formula, space group, case, theory, remark, result
"junction between In0.125Ga0.875As0.125Sb0.875 and AlGaSb (Al fraction 0.625), pseudomorphic on InP(001)", -, -, ML-HSE06 + SOC, this method failed a lab check, valence-band offset (In0.125Ga0.875As0.125Sb0.875 minus Al0.625Ga0.375Sb) 0.2 eV
(210)-oriented AgIr2Se3(SeH)3 surface, #31, -, ML-r2SCAN+rVV10, -, E_surf 0.6 J/m^2
GaAs/GaP on Al0.3125Ga0.6875P(001), -, -, ML-HSE06 + SOC, this method failed a lab check, valence-band offset (GaAs minus GaP) 0.7 eV
Sr6Y2Al4O15, #5, C-on-O substitution (C(O)), ML-DD-RSH-CAM, further charges may be stable, trap level Et − Ev (0/-1) 4.6 eV